Values estimated by a neural network for real and hypothetical materials (not calculations)

ML-r²SCAN+rVV10 predicts that Fd-3m YPt2(111) on Fm-3m TaC(100) (remark: this method failed a lab check) has a work of separation per unit area of 2.63 J/m².

ML-r²SCAN+rVV10 predicts that anti-ThCr2Si2-type La₂BiO₂ (101) on top of α-SnWO₄ (010) (remark: this method failed a lab check) has a work of separation per unit area of 0.98 J/m².

ML-r²SCAN+rVV10 predicts that L10 MnPt (110) on top of orthorhombic Ag₃PS₄ (010) (remark: this method failed a lab check) has a work of separation per unit area of 1.74 J/m².

ML-r²SCAN+rVV10 predicts that Cmcm ZrSi(001) on C2/c Nb2O5(100) (remark: this method failed a lab check) has a work of separation per unit area of 1.70 J/m².

ML-r²SCAN+rVV10 predicts that cubic HfC (100) on top of orthorhombic GeS (100) (remark: this method failed a lab check) has a work of separation per unit area of 0.85 J/m².

ML-r²SCAN+rVV10 gives monoclinic TaSb₂ (201̄) on top of cubic AlSb (100) (remark: this method failed a lab check) a work of separation per unit area of 1.14 J/m².

ML-r²SCAN+rVV10 gives tetragonal Sn (100) on top of tetragonal Ca₄Sb₂O (001), fit 2 (remark: this method failed a lab check) a work of separation per unit area of 0.69 J/m².

ML-r²SCAN+rVV10 gives cubic Co₂MnGa (100) on top of rhombohedral B (101̄1) (remark: this method failed a lab check) a work of separation per unit area of 4.67 J/m².

ML-r²SCAN+rVV10 gives bcc Li (100) on top of half-Heusler VFeSb (100) (remark: this method failed a lab check) a work of separation per unit area of 1.93 J/m².

ML-r²SCAN+rVV10 gives Im-3m Fe(110) on F-43m InP(111)B (remark: this method failed a lab check) a work of separation per unit area of 2.97 J/m².

ML-r²SCAN+rVV10 predicts that β′-NbRu (111) on top of tetragonal BaCu₂O₂ (001) (remark: this method failed a lab check) has a work of separation per unit area of 2.94 J/m².

ML-r²SCAN+rVV10 predicts that tetragonal ZnSnP₂ (110) on top of chalcopyrite CaGeN₂ (001) (remark: this method failed a lab check) has a work of separation per unit area of 1.70 J/m².